We used a machine-learned model to estimate what the named method would give for every value below; these are not calculations or measurements. Some random noise has been added.

In this work, the segregation energy (minimum dopant energy over interface sites minus its energy within the semiconductor) for indium on a host lattice site at the Ge(110) face beneath a layer of NiSi2 (fluorite type) (remark: an idealized interface) at the estimated r2SCAN meta-GGA level is -0.7 eV.
For the stepwise interstitial binding energy of the vanadium interstitial held at a vacant site bordered by two P in substitutional positions in diamond-cubic Ge (Fd-3m) (remark: all defects neutral), estimated HSE06 hybrid DFT yields 3.48 eV.
For the gallium-on-Si substitution at the plane of contact between ScPt and SiGe(001) (remark: an idealized interface), the interfacial dopant segregation energy expected from estimated r2SCAN meta-GGA is about -0.59 eV.
For an overlayer of TiN(001) on TiSi2(001) (C49 type) with 10.5 atoms/nm² of oxygen at the buried interface (remark: this method has passed no lab check, and failed one on pairs that react), estimated r2SCAN+rVV10 gives the work of separation after relaxation as 1.3 J/m².
The table lists the estimated r2SCAN+rVV10 work of separation (relaxed, with the impurity staying on whichever surface gives the lower energy) for an interface holding 7.0e14 aluminum atoms per square centimetre between Cu3Au(111) and Co-ended FeSi-structured CoSi(111) (remark: this method has passed no lab check, and failed one on pairs that react) as 2.61 J/m².
